* Gd2Re2O7 [Fd-3m, no. 227], oxygen vacancy (Va_O) diffusion, ion charge: -2, path: the easiest: ML-HSE06 on a learned potential's paths migration barrier Em 0.93 eV
* CaGe2P2 [P42mc, no. 105], vacant germanium site: ML-hybrid DFT (HSE06) (remark: further charges may be stable) transition level ε(+1/0) measured from the VBM 0.12 eV
* Sr3SbN [P63/mmc, no. 194], substitutional palladium on the antimony site, in the growth that favours it most: ML-r2SCAN+rVV10 with HSE06 band edges (remark: further charges may be stable) formation energy (EF = Eg/2) 1.88 eV
* Sc2GeO5 [P-1]: ML-r2SCAN+rVV10 bulk elastic modulus 144 GPa
* ScRuRhSi [F-43m, no. 216]: ML-DFT (r2SCAN) estimated Eg 0.00 eV
* glassy Ga2O3/ZnO-doped SnO2 (10.5 mol% Ga2O3 and 9.9 mol% ZnO): ML-DFT (r2SCAN) (remark: a learned potential made the glass) total dielectric constant (electronic + ionic) 14.2
* BaGeIrO6 [P312, no. 149]: ML-DFT (r2SCAN) G-modulus 42.2 GPa
* nickel(111) coating on rutile-structured zinc fluoride (110): ML-r2SCAN+rVV10 with HSE06 band edges electron injection barrier 1.69 eV
* ZrMo2 on GaAs(001): ML-r2SCAN with HSE06 band edges (remark: this method failed a lab check) electron injection barrier 0.49 eV
* Al0.9375Ga0.0625As0.375P0.625/GaAs1−xPx (x = 0.75) heterojunction, (001) orientation, at the in-plane lattice constant of Al0.4375Ga0.5625P: ML-HSE06 with spin–orbit coupling (remark: this method failed a lab check) valence band lineup (Al0.9375Ga0.0625As0.375P0.625 measured from GaAs0.25P0.75) -0.45 eV
* V8Mn12C5 [Pmmm, no. 47]: ML-DFT (r2SCAN) G-modulus 105 GPa
* amorphous Ti57Si22La14Ge7 oxide: ML-r2SCAN+rVV10 (remark: a learned potential made the glass) Young's modulus 94 GPa